ML-HSE06 + spin-orbit coupling predicts that the interface of In0.8125Ga0.1875P with AlAs0.9375Sb0.0625 on a (001) InAs0.4375P0.5625 substrate (remark: this method failed a lab check) has an electron barrier from the first layer into the second of 0.34 eV.
ML-r2SCAN+rVV10 with HSE06 band edges predicts that Tl (0001) deposited on KCl (001) (rock salt structure) has an electron barrier of 2.54 eV.
ML-r2SCAN+rVV10 gives Cu (111) deposited on ThO2 (111) (fluorite structure) (remark: this method failed a lab check) a work of separation of 0.94 J/m².
ML-r2SCAN+rVV10 gives amorphous Ge37Sb19Se44 (remark: a learned potential made the glass) a formation energy of -0.08 eV/atom.
ML-r²SCAN gives a (10-11)-oriented surface of Ac5Pb3Ge in P63/mcm a work function of 2.98 eV.
ML-r²SCAN gives Pr4O4(NO4)Cl in Pmn21 (remark: without LO-TO splitting) a highest zone-center phonon frequency of 1306 cm⁻¹.
ML-r²SCAN gives Ba16Sn7CS32 in P1 an electronic permittivity by r2SCAN of 4.91.
ML-r2SCAN+rVV10 predicts that Zn3O2S in P61 has an estimated band gap of 1.54 eV.
ML-r2SCAN with HSE06 band edges gives H_i in Rb2PdF6 in Fm-3m (remark: further charges may be stable) a transition level above valence band (0/-1) of 3.92 eV.
ML-BEEF-vdW, on RPBE's structures gives a (10-12)-oriented surface of AuReGe in P-62m an adsorption energy of CO by BEEF-vdW of -1.70 eV.
ML-r2SCAN+rVV10 predicts that C6O2N4F6 in P21/c has a formation energy of -0.72 eV per atom.
ML-r²SCAN gives a neutral Co vacancy in ScCoAl2 in Pnma (Co-rich) a formation energy of 1.50 eV.
ML-r2SCAN+rVV10 with HSE06 band edges gives Pnma MoO3(100) on P42/mnm SnO2(110), fit 3 a valence offset (film less substrate) of -0.77 eV.
ML-r2SCAN+rVV10 gives La5Sb4I in Immm a plasma frequency of 2.90 eV.
ML-r2SCAN+rVV10 gives the (010) surface of Ba3Zn2CdI4Br8 in P-1 (from the bulk band edges) an ionization potential of 6.70 eV.
ML-r²SCAN gives Y2Mg5 in Pmmn (remark: without LO-TO splitting) a highest zone-center phonon frequency of 271 cm⁻¹.
ML-r2SCAN+rVV10 gives amorphous Se72Ni28 oxynitride with 25% N (remark: a learned potential made the glass) a density of 4.33 g/cm³.
ML-r²SCAN predicts that a (1 1 0)-oriented surface of Cu8Si in I4/mmm has a surface energy of 1.60 J/m².
ML-r²SCAN predicts that In6Se3S2 in R-3m has a formation energy of -0.52 eV per atom.
ML-r2SCAN+rVV10 predicts that CuNi2S3 in R3m has a formation energy of -0.39 eV per atom.
ML-r2SCAN+rVV10 predicts that a-SiO2–WO3–Ta2O5–ZnO (36.9 mol% SiO2, 26.8 mol% WO3, 11.7 mol% Ta2O5, 24.6 mol% ZnO) (remark: a learned potential made the glass) has a formation energy of -2.54 eV/atom.
ML-r2SCAN+rVV10 gives a neutral As vacancy in BaSnAs2 in I-42d (As-rich) a formation energy of 1.36 eV.
ML-r2SCAN+rVV10 predicts that a-Se75S25 (remark: a learned potential made the glass) has a Young's modulus of 10.7 GPa.
ML-r2SCANh predicts that LiGaSiO4 in P1 has an electronic permittivity of 2.62.